Machine-learning estimates, not calculations

We ran ML-predicted HSE on Ag_Zn–Sn_Zn in zincblende zinc sulfide (remark: shallow levels aren't counted) and found that its transition level above valence band (+1/-1) is 2.32 eV.
When Y on Si's site next to interstitial vanadium (V, which isn't a vacancy) in β-Si3N4 (P63/m) is calculated with estimated HSE (remark: shallow levels aren't counted), the transition level above valence band (+2/+1) is 0.21 eV.
We ran estimated HSE on Be_Al–Mg_Al in theta-alumina (C2/m) (remark: shallow levels aren't counted) and found that its transition level above valence band (0/-1) is 1.01 eV.
When C substituting for O adjacent to an interstitial vanadium atom in m-zirconia is calculated with ML-HSE (remark: shallow levels aren't counted), the transition level above valence band (+5/+3) is 2.29 eV.
When C_O–Sr_La in A-lanthanum oxide is calculated with estimated HSE (remark: shallow levels aren't counted), the transition level above valence band (0/-1) is 3.22 eV.
We ran surrogate HSE on a vacancy of Hf next to interstitial Cu in monoclinic HfO2 (P21/c) (remark: shallow levels aren't counted) and found that its transition level above valence band (+2/+1) is 0.94 eV.
When F_i–Mn_i in 2H-tungsten diselenide is calculated with ML-estimated HSE (remark: shallow levels aren't counted), the transition level above valence band (+2/+1) is 0.49 eV.
When C_Si–Be_i in diamond cubic silicon (Fd-3m) is calculated with ML-predicted HSE (remark: shallow levels aren't counted), the transition level above valence band (+1/0) is 0.31 eV.
When Y on Si's site next to interstitial Cu in alpha-quartz SiO2 (P3221) is calculated with surrogate HSE (remark: shallow levels aren't counted), the transition level above valence band (+1/0) is 2.63 eV.
When Mg_Al–C_i in wurtzite aluminum nitride (P6_3mc) is calculated with estimated HSE (remark: shallow levels aren't counted), the transition level above valence band (+1/0) is 2.23 eV.
We ran ML-predicted HSE on Vac_Ga–N_i in α-gallium nitride (remark: shallow levels aren't counted) and found that its transition level above valence band (+2/+1) is 0.73 eV.
We ran surrogate HSE on Sc_Si–Sn_Hf in hafnon (hafnium silicate) (remark: shallow levels aren't counted) and found that its transition level above valence band (+1/0) is 0.36 eV.
We ran surrogate HSE on Zn_W–O_i in tungstenite (tungsten disulfide) (P6_3/mmc) (remark: shallow levels aren't counted) and found that its transition level above valence band (-1/-2) is 0.79 eV.
We ran ML-estimated HSE on Ge_In–Cu_i in bixbyite indium oxide (remark: shallow levels aren't counted) and found that its transition level above valence band (+3/+2) is 1.11 eV.
We ran surrogate HSE on Mg_Be–F_i in bromellite (beryllium oxide) (remark: shallow levels aren't counted) and found that its transition level above valence band (0/-1) is 2.27 eV.
We ran ML-predicted HSE on Pd on Si's site next to a vacancy of Si in zinc-blende SiGe (F-43m) (an ordered alloy) (remark: shallow levels aren't counted) and found that its transition level above valence band (-1/-2) is 0.68 eV.
We ran ML-HSE on Cl_C–Cl_C in 4H-silicon carbide (remark: shallow levels aren't counted) and found that its transition level above valence band (-1/-2) is 3.11 eV.
We ran estimated HSE on Br on O's site next to interstitial H in β-Ga2O3 (C2/m) (remark: shallow levels aren't counted) and found that its transition level above valence band (+2/0) is 4.17 eV.
We ran surrogate HSE on Vac_N–Cu_i in h-boron nitride (P6_3/mmc) (remark: shallow levels aren't counted) and found that its transition level above valence band (+1/0) is 2.5 eV.
We ran ML-HSE on Be on In's site next to Na on In's site in InGaZnO4 (P2/m) (an ordered alloy) (remark: shallow levels aren't counted) and found that its transition level above valence band (+1/0) is 0.41 eV.
We ran ML-HSE on Cl_Ge–Sb_Ge in germanium-I (remark: shallow levels aren't counted) and found that its transition level above valence band (+2/+1) is 0.37 eV.
We ran surrogate HSE on As on O's site next to interstitial H in HfZrO4 (Pc) (an ordered alloy) (remark: shallow levels aren't counted) and found that its transition level above valence band (+2/0) is 2.34 eV.
When Cu_i–F_i in diamond (carbon) is calculated with ML-estimated HSE (remark: shallow levels aren't counted), the transition level above valence band (0/-1) is 4.5 eV.
We ran ML-predicted HSE on Ta_Zn–Zn_i in B4 zinc oxide (remark: shallow levels aren't counted) and found that its transition level above valence band (+3/+2) is 1.93 eV.
When Ge_B–Nb_B in cubic boron arsenide (F-43m) is calculated with ML-estimated HSE (remark: shallow levels aren't counted), the transition level above valence band (+2/+1) is 0.71 eV.